README: all listed values are machine-learned estimates of what the stated method would give and should not be cited as calculations or measurements. Some random noise has been added.

Entry for the first-neighbour pair formed by Fe at a site normally held by Ge and the As_O substitutional defect in quartz-type GeO2 (remark: all defects neutral): ML-estimated HSE06 defect-pair binding energy = about 1.9 eV.
If you need the binding energy (energy released when two neutral defects form a neutral pair) for Ba substituting for Ca paired with one W atom in an interstitial position at nearest-neighbour distance in CaF2, ML-estimated HSE06 gives 0.7 eV.
What does ML-estimated HSE06 give for the binding energy of an interstitial Au atom and the Pt interstitial side by side in ZnS (F-43m) (remark: all defects neutral)? 2.4 eV.
Modelling substitutional W on the Cu site in the first coordination shell of C substituting for O in cuprite Cu2O with ML-estimated HSE06, one finds that the pair dissociation energy (energy needed to split the neutral pair into isolated neutral defects) is 2.29 eV.
Q: What is the ML-estimated HSE06 complex binding energy (sum of the two neutral formation energies minus that of the neutral pair) for a defect pair in zinc-blende ZnSe with a single Se vacancy next to Sc at a site normally held by Zn? A: 0.8 eV.
Here the defect-defect binding energy for an extra H atom between lattice sites and the Pd_Sn substitutional defect on neighbouring sites in litharge-type SnO (remark: all defects neutral) is given by ML-estimated HSE06 as 1.83 eV.
According to ML-estimated HSE06, the pair binding energy (energy of the isolated neutral defects minus that of the neutral pair) for the nearest-neighbour pair of the Mn_i defect and an interstitial Ag atom in zinc-blende GaP equals 0.9 eV.
If you need the neutral-pair binding energy for a pair of adjacent defects in C comprising a single H interstitial and a substitutional Cu atom, ML-estimated HSE06 gives 3.73 eV.
For the Ru_Al substitutional defect directly beside the Co-on-Al substitution in AlN (P63mc), ML-estimated HSE06 gives the pair binding energy (energy of the isolated neutral defects minus that of the neutral pair) as about 1.3 eV.
The ML-estimated HSE06 pair binding energy (neutral charge states, negative if unbound) for one Cu atom in an interstitial position and one Sb atom in place of a host Sc atom in adjacent positions in the bixbyite Sc2O3 lattice is 1.0 eV.
Our ML-estimated HSE06 estimate of the binding energy (cost of moving the two defects far apart, all species neutral) for one Cu atom in an interstitial position immediately neighbouring Ru at a site normally held by Al in θ-Al2O3 is 1.3 eV.
Entry for a complex of Cr substituting for Zr and a single P atom replacing O at nearest-neighbour separation in monoclinic ZrO2 (remark: all defects neutral): ML-estimated HSE06 defect-pair binding energy = 1.8 eV.
With ML-estimated HSE06, the defect binding energy (pair and separate parts all uncharged, positive means bound) for the 1NN complex of Sr occupying one Al site with an interstitial B atom in θ-Al2O3 is 7.1 eV.
The short answer is that the ML-estimated HSE06 complex binding energy (sum of the two neutral formation energies minus that of the neutral pair) for one vanadium atom in place of a host Ti atom with Se on the O sublattice as its nearest neighbour in anatase TiO2 is 0.33 eV.
The ML-estimated HSE06 prediction for the binding energy of the nearest-neighbour configuration of the Cu adatom and W substituting for Mo in monolayer MoSe2 (remark: all defects neutral) is about 1.2 eV.
